Machine-learning estimates, not calculations

Formula	Method	Remark	Work of separation [J/m²]
Cmcm titanium disilicide (010)/Pm-3m MgAu(100)	ML-predicted r2SCAN+rVV10	-	2.32
K(110) on NbSi2(11−21) (C40 structure)	ML-predicted r2SCAN+rVV10	this method has passed no lab check, and failed one on pairs that react	1.01
I4/mmm hafnium dihydride (101)/Pnma nickel germanide (011)	ML-predicted r2SCAN+rVV10	-	2.05
I41/amd titanium dioxide (101)/Cmc21 Y3GaO6(110)	ML-predicted r2SCAN+rVV10	-	1.31
Pm-3m scandium trialuminide (111)/Fd-3m LiGa(111)	ML-predicted r2SCAN+rVV10	-	1.14
P-6m2 tungsten carbide (11-20)/Immm RbO(011)	ML-predicted r2SCAN+rVV10	this method failed a lab check: work of separation	0.51
Pnna bismuth niobate (010)/Pca21 zirconia(210)	ML-predicted r2SCAN+rVV10	-	1.35
Fm-3m Co2FeSi(111)/P4/nmm barium hydride iodide (001)	ML-predicted r2SCAN+rVV10	this method failed a lab check: work of separation	0.5
Ibam SiS2(100) on P-3m1 SnS2(0001)	ML-predicted r2SCAN+rVV10	-	0.14
P6/mmm aluminum diboride (10-12)/P4/nmm BaZrN2(001)	ML-predicted r2SCAN+rVV10	this method failed a lab check: work of separation	1.4
Pm-3m lanthanum hexaboride (111)/P63/mmc AlTi4N3(0001)	ML-predicted r2SCAN+rVV10	-	3.97
Fm-3m lead(100)/Pnma sodium pentasulfide (011)	ML-predicted r2SCAN+rVV10	this method failed a lab check: work of separation	0.35
Pm-3m HfIr3(100) on P6/mmm ThNi2(10-10)	ML-predicted r2SCAN+rVV10	-	5.95
F-43m boron arsenide (110)/P2/c zinc tungstate (111)	ML-predicted r2SCAN+rVV10	-	0.58
Im-3m molybdenum(111)/I-42m Cu2HgGeS4(001)	ML-predicted r2SCAN+rVV10	this method failed a lab check: work of separation	3.18
Pm-3m YbPd(110)/I-42d copper gallium diselenide (110)	ML-predicted r2SCAN+rVV10	this method failed a lab check: work of separation	1.62